Learned estimates of DFT results for possibly hypothetical materials (not first-principles results).

With ML-r2SCAN meta-GGA, we obtain for amorphous gallium lanthanum oxide (Ga0.96La0.04O1.5) (remark: a learned potential made the glass) an estimated gap with tail states of 3.17 eV. Calculations on the body-centered cubic V(100)/enargite-type Cu3PSe4(110) contact with ML-r2SCAN+rVV10 with HSE06 band edges (remark: this method failed a lab check) yield an electron barrier of 0.65 eV. Calculations on MgZn2MoN4 (I-42m, tetragonal) with ML-r2SCAN meta-GGA yield an electronic permittivity of 6.53. With ML-r2SCAN meta-GGA, we obtain for (B,Ge)Ox-inserted amorphous SiO2/HfO2 (inserted cations: 75% B, 25% Ge) (remark: a learned potential made the glass; this method failed a lab check; the HfO2 is largely crystalline) a threshold shift of -0.151 V.